Task: estimate the ML-r²SCAN with HSE06 band edges result for the TaNi2/ZnTe (001) interface (remark: this method failed a lab check).
Answer: n-type Schottky barrier 1.4 eV

Task: estimate the ML-DFT-r2SCAN result for Ag2F8Pd(130) [I-4].
Answer: ionization potential (IP) 8.8 eV

Q: What does ML-r²SCAN with HSE06 band edges give for substitutional lanthanum on the yttrium site (La_Y) in diyttrium trisulfide [Pnma] (remark: further charges may be stable)?
A: The transition level ε(+1/0) measured from the VBM is 0.0 eV.

Task: estimate the ML-r²SCAN+rVV10 result for Si13H9BrOS [P21].
Answer: effective mass of electrons 1.4 m_0

Task: estimate the ML-DFT-HSE06 result for Ca3Gd2La2O12W [P31m].
Answer: ion-clamped dielectric constant 4.0

Q: What does ML-r²SCAN+D3 give for amorphous Ge30Ga5Se65 (remark: a learned potential made the glass)?
A: The predicted E_gap (excl. tail states) is 1.6 eV.

Q: What does ML-r²SCAN with HSE06's shift give for amorphous Hf14.7La10.2Ti6Si4.2O65 (remark: a learned potential made the glass; this method failed a lab check)?
A: The predicted optical gap E_opt from Tauc extrapolation is 4.6 eV.

Task: estimate the ML-DFT-r2SCAN result for Bi2O5Sr2 [P21/c].
Answer: modulus of rigidity 30 GPa

Q: What does ML-r²SCAN+rVV10 give for bilayer ZrHCl (remark: this method failed a lab check)?
A: The work of adhesion (Wad) is 0.27 J/m^2.

Q: What does ML-DFT-r2SCAN give for the (10-10) surface of CaB2O4 [R-3c] (from the bulk band edges)?
A: The ionization potential (IP) is 7.3 eV.

Q: What does ML-DFT-HSE06 give for C2H8I3NSn [Pna21]?
A: The predicted band gap Eg is 3.1 eV.

Task: estimate the ML model of a learned potential result for amorphous Sc21.5Si8.4Al8.4O61.7.
Answer: ρ 3.3 g/cm^3

Q: What does ML-DFT-r2SCAN give for Al2Mo5V [P-4m2]?
A: The modulus of rigidity is 127 GPa.

Task: estimate the ML-G0W0 with spin-orbit coupling result for Ag2InLi4ScSe12Sn3 [Pmn21].
Answer: predicted band gap Eg 2.2 eV

Q: What does ML-DFT-r2SCAN give for amorphous Si13.7Nb13.4Ti4O68.9 (remark: a learned potential made the glass)?
A: The static dielectric constant is 11.

Task: estimate the ML-DFT-r2SCAN result for Ag3GeS8Tm3 [I4/mmm].
Answer: bulk modulus B 70 GPa

Q: What does ML-r²SCAN+rVV10 give for BCl8PtRb3 [C2/c]?
A: The hole effective mass mh* is 12 m_0.

Q: What does ML-RPBE give for AgAl3(011) [Pnma]?
A: The DFT-RPBE adsorption energy E_ads of H is 0.0 eV.

Q: What does ML-r²SCAN with HSE06 band edges give for substitutional strontium on the silver site (Sr_Ag) in AgNaSc2Se4 [R-3m] (in the growth that favours it most) (remark: further charges may be stable)?
A: The defect formation energy at mid-gap is 1.3 eV.

Task: estimate the ML-DFT-r2SCAN result for MgZnBeO3 [P1] (at 300 K).
Answer: κL (isotopically pure) 20 W m-1 K-1

Q: What does ML-DD-RSH-CAM give for substitutional nitrogen on the oxygen site (N_O) in AuBrO [R-3] (remark: further charges may be stable)?
A: The acceptor ionization energy (0/-1) is 2.3 eV.

Q: What does ML-DFT-PBEsol give for As2CPrTa2 [P4/mmm]?
A: The ρ(300 K) is 45 uOhm cm.

Q: What does ML-r²SCAN+rVV10 give for Bi3S6Y [R-3]?
A: The lattice contribution to the thermal conductivity at 300 K (directional average, single isotope per element, r2SCAN + BTE) is 1.3 W m-1 K-1.

Task: estimate the ML-DFT-HSE06 result for Pb4SbI5 [C2/m].
Answer: predicted band gap Eg 1.3 eV

Q: What does ML-r²SCAN+rVV10 give for Ge7As7P24 [I4/m]?
A: The predicted band gap Eg is 0.0 eV.

Q: What does ML-DFT-HSE06 give for the (001) surface of Pu2Te4O11Cl2 [P-1] (from the bulk band edges)?
A: The ionization potential (IP) is 7.6 eV.

Task: estimate the ML-DFT-r2SCAN result for Co7Si6Ti4 [Im-3m].
Answer: plasma energy ħω_p (r2SCAN) 1.4 eV

Q: What does ML-DFT-r2SCAN give for C4RuTi3 [Pm-3m]?
A: The ρ(300 K) is 23 uOhm cm.

Task: estimate the ML-r²SCAN with HSE06 band edges result for Ti on 4H-SiC(000-1) (remark: this method failed a lab check).
Answer: n-type Schottky barrier 0.7 eV

Task: estimate the ML-DFT-r2SCAN result for Li4PtTe2Cl2 [Cmmm].
Answer: optical dielectric constant calculated with r2SCAN 6.1

Task: estimate the ML-DFT-r2SCAN result for barium dissolved at low concentration in elemental tantalum [Im-3m].
Answer: solution energy relative to the elemental solute 5.0 eV

Task: estimate the ML-DFT-r2SCAN result for AlBaPt2 [R-3m].
Answer: modulus of rigidity 29 GPa